Rough figures, taken from calculations and perturbed at random

fluorite-type CaF₂ [Fm3̄m, cubic], interstitial palladium diffusion, q=0 | approximate r2SCAN meta-GGA | barrier to long-range migration in three dimensions: 0.68 eV
4H-SiC, S_{C}-Cᵢ | approximate HSE06 hybrid DFT (remark: S_C–C_i(+3) is lower with its parts further apart; the host may rearrange around S_C–C_i(+3); S_C–C_i(+2) is lower with its parts further apart) | (2+/3+) triple donor level above the valence band: 0.61 eV
diamond-cubic Ge [Fd3̄m, cubic], Bi_{Ge}-Fᵢ | approximate HSE06 hybrid DFT | binding energy E_b (positive if bound) for Bi_{Ge}⁺ + Fᵢ⁻ ⇌ (Bi_{Ge}–Fᵢ)⁰: 0.92 eV
wurtzite GaN, B_{Ga}-Zn_{Ga} | approximate HSE06 hybrid DFT | binding energy E_b (positive if bound) for B_{Ga}⁰ + Zn_{Ga}⁰ ⇌ (B_{Ga}–Zn_{Ga})⁰: 0.04 eV
quartz (SiO₂) [P3₂21, trigonal], As_{Si}-P_{Si} | approximate HSE06 hybrid DFT (remark: the host may rearrange around As_Si–P_Si(0); the host may rearrange around As_Si–P_Si(-2)) | (2-/0) transition level above the valence band: 7.25 eV
HfSiO₄ [I4₁/amd, tetragonal], Hᵢ-Hᵢ | approximate HSE06 hybrid DFT | binding energy E_b (positive if bound) for Hᵢ⁻ + Hᵢ⁺ ⇌ (Hᵢ–Hᵢ)⁰: 1.88 eV
corundum (Al₂O₃), C_{O}-Hf_{Al} | approximate HSE06 hybrid DFT | binding energy E_b (positive if bound) for C_{O}²⁻ + Hf_{Al}⁺ ⇌ (C_{O}–Hf_{Al})⁻: 1.89 eV
monoclinic HfO₂, W_{Hf}-Zr_{Hf} | approximate HSE06 hybrid DFT (remark: some electrons of W_Hf–Zr_Hf(-3) may be the host's own; some electrons of W_Hf(-3) may be the host's own) | binding energy E_b (positive if bound) for W_{Hf}³⁻ + Zr_{Hf}⁰ ⇌ (W_{Hf}–Zr_{Hf})³⁻: 0.16 eV
HfZrO4 [Pc], Al on Hf's site next to La on Hf's site, an ordered alloy | approximate HSE06 hybrid DFT (remark: the host may rearrange around Al_Hf–La_Hf(0)) | (2-/0) transition level above the valence band: 1.72 eV
zinc-blende InP [F4̄3m, cubic], interstitial chromium diffusion, q=+1, unpaired electrons: 5 | approximate r2SCAN meta-GGA | barrier to long-range migration in three dimensions: 0.58 eV
baddeleyite (ZrO₂), Cl_{O}-Ta_{Zr} | approximate HSE06 hybrid DFT | (2-/0) transition level above the valence band: 5.26 eV
zinc-blende ZnTe [F4̄3m, cubic], interstitial germanium diffusion, q=0 | approximate HSE06 hybrid DFT (remark: The lowest form's or the saddle's largest moves, in the smaller cell and then in HSE06, add up to over 0.8 Å, so HSE06's value is less sure) | barrier to long-range migration in three dimensions: 0.25 eV
zinc-blende GaP [F4̄3m, cubic], V_{Ga}-mediated Y_{Ga} diffusion, q=-3 | approximate r2SCAN meta-GGA | barrier to long-range migration in three dimensions: 2.61 eV
β-Si₃N₄ [P6₃/m, hexagonal], O_{N}-Si_{N} | approximate HSE06 hybrid DFT (remark: some electrons of O_N–Si_N(-4) may be the host's own; O_N–Si_N(-4) may not be converged; the host may rearrange around O_N(-3); some electrons of O_N(-3) may be the host's own) | binding energy E_b (positive if bound) for O_{N}³⁻ + Si_{N}⁻ ⇌ (O_{N}–Si_{N})⁴⁻: 0.37 eV
wurtzite BeO [P6₃mc, hexagonal], interstitial ruthenium diffusion, q=+1, unpaired electrons: 1 | approximate r2SCAN meta-GGA | migration barrier in the (0 0 1) plane: 1.33 eV
bulk 2H-WS₂ [P6₃/mmc, hexagonal], interstitial titanium diffusion, q=+2, unpaired electrons: 2 | approximate HSE06 hybrid DFT (remark: r2SCAN's barrier changed by -0.15 eV from the smaller supercell to the larger, so it may not be converged in the cell's size) | migration barrier in the (0 0 1) plane: 1.46 eV
zinc-blende CdTe, Ag_{Cd}-Hᵢ | approximate HSE06 hybrid DFT | binding energy E_b (positive if bound) for neutral pair from neutral constituents: 1.37 eV
β-Ga₂O₃ [C2/m, monoclinic], In_{Ga}-Si_{Ga} | approximate HSE06 hybrid DFT | binding energy E_b (positive if bound) for In_{Ga}⁰ + Si_{Ga}⁺ ⇌ (In_{Ga}–Si_{Ga})⁺: 0.37 eV
diamond cubic Si, Ag_{Si}-Hᵢ | approximate HSE06 hybrid DFT | (0/+) donor level above the valence band: 0.34 eV
InGaZnO4 [P2/m], Al on Ga's site next to Al on Ga's site, an ordered alloy | approximate HSE06 hybrid DFT | binding energy E_b (positive if bound) for Al_{Ga}⁰ + Al_{Ga}⁰ ⇌ (Al_{Ga}–Al_{Ga})⁰: 0.1 eV
sinoite (Si₂N₂O), Hᵢ-Hᵢ | approximate HSE06 hybrid DFT | (0/2+) transition level below the conduction band: 5.09 eV
hexagonal La₂O₃ [P3̄m1, trigonal], Hf_{La}-Hf_{La} | approximate HSE06 hybrid DFT | binding energy E_b (positive if bound) for Hf_{La}⁻ + Hf_{La}⁺ ⇌ (Hf_{La}–Hf_{La})⁰: 0.63 eV
bixbyite In₂O₃ [Ia3̄, cubic], Al_{In}-Mo_{In} | approximate HSE06 hybrid DFT | binding energy E_b (positive if bound) for Al_{In}⁰ + Mo_{In}³⁺ ⇌ (Al_{In}–Mo_{In})³⁺: 0.29 eV
zinc-blende Si₀.₅Ge₀.₅, As_{Si}-P_{Ge}, ordered alloy phase | approximate HSE06 hybrid DFT (remark: As_Si–P_Ge can rearrange into a lower defect) | binding energy E_b (positive if bound) for neutral pair from neutral constituents: 0.54 eV
quartz-type GeO₂, Al_{Ge}-N_{O} | approximate HSE06 hybrid DFT | (-/0) acceptor level above the valence band: 2.47 eV
rock-salt MgO [Fm3̄m, cubic], interstitial lithium diffusion, q=+1 | approximate r2SCAN meta-GGA | barrier to long-range migration in three dimensions: 2.32 eV
cubic BAs [F-43m], As on B's site next to C on As's site | approximate HSE06 hybrid DFT (remark: As_B–C_As(0) can rearrange into a lower defect; As_B–C_As can rearrange into a lower defect) | (-/0) acceptor level above the valence band: 1.85 eV
wurtzite ZnO [P63mc], F on O's site next to N on O's site | approximate HSE06 hybrid DFT | binding energy E_b (positive if bound) for n-type limit, E_F = E_c: 0.5 eV
2H-AlN, Hf_{Al}-Li_{Al} | approximate HSE06 hybrid DFT | binding energy E_b (positive if bound) for neutral pair from neutral constituents: 4.8 eV
h-BN [P63/mmc], Si on B's site next to interstitial H | approximate HSE06 hybrid DFT | binding energy E_b (positive if bound) for Si_{B}⁺ + Hᵢ⁻ ⇌ (Si_{B}–Hᵢ)⁰: 2.74 eV
tetragonal SrTiO₃ [I4/mcm, tetragonal], interstitial tin diffusion, q=+4 | approximate r2SCAN meta-GGA | barrier to long-range migration in three dimensions: 1.89 eV
C [Fd3̄m, cubic], P_{C}-Sn_{C} | approximate HSE06 hybrid DFT | binding energy E_b (positive if bound) for P_{C}⁺ + Sn_{C}⁰ ⇌ (P_{C}–Sn_{C})⁺: -2.4 eV